Machine-learning estimates for possibly hypothetical materials (not calculations).

Calculations on MgTiO3 (I4/mcm) with ML-r2SCAN shifted to the HSE06 gap yield an estimated onset above band gap of 0.334 eV.

Calculations on C7H14ClN10O6Gd (P-1) with ML-r2SCAN+rVV10 shifted to the HSE06 gap yield an estimated onset above band gap of 0.057 eV.

With ML-r2SCAN shifted to the HSE06 gap, we obtain for CsBaOsO4 (I4mm) an estimated onset above band gap of 0.457 eV.

Calculations on CaMgAsAt (R-3m) with ML-r2SCAN+rVV10 shifted to the HSE06 gap yield an estimated onset above band gap of 0.580 eV.

Calculations on KBeI3 (C2/m) with ML-r2SCAN shifted to the HSE06 gap + SOC yield an estimated onset above band gap of 0.204 eV.

With ML-r2SCAN+U shifted to the HSE06 gap, we obtain for SrRe(AsO3)2 (C2/c) an estimated onset above band gap of 0.103 eV.

Calculations on C28H28CoN2O6 (P-1) with ML-r2SCAN shifted to the HSE06 gap yield an estimated onset above band gap of 0.142 eV.

With ML-r2SCAN shifted to the HSE06 gap, we obtain for LaHgVS4 (Imma) an estimated onset above band gap of 0.125 eV.